Q: What does ML-r2SCAN give for amorphous La$_{0.55}$Ta$_{0.45}$O$_{1.95}$ (remark: a learned potential made the glass)?
A: The ε(0) is 21.

Q: What does ML-r2SCAN give for amorphous Ga$_{0.62}$Zr$_{0.38}$O$_{1.69}$ (remark: a learned potential made the glass)?
A: The ε(0) is 16.

Q: What does ML-r2SCAN give for amorphous Zr$_{0.67}$Ti$_{0.22}$La$_{0.11}$O$_{1.94}$ (remark: a learned potential made the glass)?
A: The ε(0) is 25.

Q: What does ML-r2SCAN give for amorphous hafnium silicon oxynitride (Si/(Hf+Si) = 0.21, N/(N+O) = 0.2) (remark: a learned potential made the glass)?
A: The ε(0) is 17.

Q: What does ML-r2SCAN give for amorphous Ta$_{0.36}$Hf$_{0.33}$Al$_{0.24}$Lu$_{0.07}$O$_{2.02}$ (remark: a learned potential made the glass)?
A: The ε(0) is 16.

Task: estimate the ML-r2SCAN result for amorphous As42Sb24Si8Se26 (remark: a learned potential made the glass).
Answer: ε(0) 19

Task: estimate the ML-r2SCAN result for amorphous Ti74Co22Ge4 oxide (remark: a learned potential made the glass).
Answer: ε(0) 26

Task: estimate the ML-r2SCAN result for La33Y13C54 glass (at.%, 2.455 g/cm3) (remark: a learned potential made the glass).
Answer: ε(0) 19

Task: estimate the ML-r2SCAN result for amorphous Si$_{0.58}$B$_{0.29}$O$_{0.13}$ (ρ = 2.502 g/cm³) (remark: a learned potential made the glass).
Answer: ε(0) 18

Task: estimate the ML-r2SCAN result for amorphous aluminum hafnium oxynitride (Hf/(Al+Hf) = 0.43, N/(N+O) = 0.17) (remark: a learned potential made the glass).
Answer: ε(0) 14

Q: What does ML-r2SCAN give for amorphous Si$_{0.78}$W$_{0.14}$B$_{0.08}$O$_{2.1}$ (remark: a learned potential made the glass)?
A: The ε(0) is 4.4.

Q: What does ML-r2SCAN give for amorphous Sn$_{0.29}$As$_{0.27}$Te$_{0.44}$ (remark: a learned potential made the glass)?
A: The ε(0) is 36.

Task: estimate the ML-r2SCAN result for amorphous As$_{0.29}$Se$_{0.3}$S$_{0.41}$ (remark: a learned potential made the glass).
Answer: ε(0) 9

Task: estimate the ML-r2SCAN result for amorphous Al53P47 oxide (remark: a learned potential made the glass).
Answer: ε(0) 5.2

Task: estimate the ML-r2SCAN result for amorphous Ga$_{0.21}$Si$_{0.08}$Se$_{0.71}$ (remark: a learned potential made the glass).
Answer: ε(0) 10

Task: estimate the ML-r2SCAN result for amorphous B$_{0.66}$Ge$_{0.24}$Sn$_{0.1}$O$_{1.67}$ (remark: a learned potential made the glass).
Answer: ε(0) 4.8

Q: What does ML-r2SCAN give for amorphous In$_{0.03}$Se$_{0.97}$ (remark: a learned potential made the glass)?
A: The ε(0) is 9.

Q: What does ML-r2SCAN give for amorphous silicon boron strontium zirconium oxynitride (B/(Si+B+Sr+Zr) = 0.16, Sr/(Si+B+Sr+Zr) = 0.16, Zr/(Si+B+Sr+Zr) = 0.11, N/(N+O) = 0.36) (remark: a learned potential made the glass)?
A: The ε(0) is 9.

Task: estimate the ML-r2SCAN result for amorphous Se-In (30 at.% In, balance Se) (remark: a learned potential made the glass).
Answer: ε(0) 18

Q: What does ML-r2SCAN give for amorphous Te58Sc42 oxide (remark: a learned potential made the glass)?
A: The ε(0) is 18.

Task: estimate the ML-r2SCAN result for amorphous Co46La27Al23Zr4 oxide (remark: a learned potential made the glass).
Answer: ε(0) 16

Task: estimate the ML-r2SCAN result for amorphous Zr$_{0.57}$Mg$_{0.43}$O$_{1.57}$ (remark: a learned potential made the glass).
Answer: ε(0) 19

Q: What does ML-r2SCAN give for amorphous Si$_{0.62}$La$_{0.26}$Ti$_{0.12}$O$_{1.87}$ (remark: a learned potential made the glass)?
A: The ε(0) is 10.

Task: estimate the ML-r2SCAN result for amorphous La$_{0.49}$Hf$_{0.46}$Ti$_{0.05}$O$_{1.76}$ (remark: a learned potential made the glass).
Answer: ε(0) 22

Q: What does ML-r2SCAN give for amorphous Al51Mg49 oxynitride with 15% N (remark: a learned potential made the glass)?
A: The ε(0) is 9.

Q: What does ML-r2SCAN give for amorphous Zr53Ni40Ti7 oxide (remark: a learned potential made the glass)?
A: The ε(0) is 21.

Task: estimate the ML-r2SCAN result for amorphous In$_{0.23}$As$_{0.36}$Se$_{0.41}$ (remark: a learned potential made the glass).
Answer: ε(0) 18

Q: What does ML-r2SCAN give for amorphous Al69Si18Hf13 oxynitride with 57% N (remark: a learned potential made the glass)?
A: The ε(0) is 11.

Q: What does ML-r2SCAN give for SiO2–Ta2O5 glass (94.7 mol% SiO2, 5.3 mol% Ta2O5) (remark: a learned potential made the glass)?
A: The ε(0) is 4.5.

Task: estimate the ML-r2SCAN result for amorphous Ta59Zr22Sc19 oxide (remark: a learned potential made the glass).
Answer: ε(0) 20

Task: estimate the ML-r2SCAN result for amorphous Zn$_{0.61}$Si$_{0.39}$O$_{1.39}$ (remark: a learned potential made the glass).
Answer: ε(0) 9

Q: What does ML-r2SCAN give for amorphous Al53Y37N10 oxide (remark: a learned potential made the glass)?
A: The ε(0) is 13.